Properties predicted by machine learning for materials that may not exist.

[ML-r2SCAN+U and HSE06] Na2ZrF6 in P-3: static dielectric constant κ = 8.9